Machine-learning estimates, not calculations

Formula & Space group & System & Method & Result \\
\hline
bulk 2H-MoS2 & - & Sb in interstitial configuration with charge +3 & estimated r2SCAN & energy barrier for diffusion (excluding formation) 1.49 eV \\
ZrO2 & - & 0 state of Mg on interstitial sites, monoclinic & ML-estimated HSE06 & kinetic barrier to long-range diffusion 2.12 eV \\
YOF & - & Te in interstitial configuration, q = +2, rhombohedral & ML-predicted HSE06 & diffusion barrier 1.77 eV \\
In2O3 & Ia-3 & interstitial Lu diffusion, bixbyite, charge +3 & ML-r2SCAN & migration enthalpy 1.88 eV \\
3C-SiC & - & F_int in charge state +1 & surrogate r2SCAN & migration barrier 2.37 eV \\
zinc-blende ZnS & - & Re substituting Zn and migrating via a Zn vacancy in charge state +1 & surrogate HSE06 & migration enthalpy 2.18 eV \\
TaN & P-6m2 & Be_Ta + V_Ta complex, WC-type & ML-estimated r2SCAN & migration barrier 2.94 eV \\
TaC & Fm-3m & vacancy-assisted As on Ta sites (with V_Ta), rock-salt & ML-estimated r2SCAN & kinetic barrier to long-range diffusion 4.59 eV \\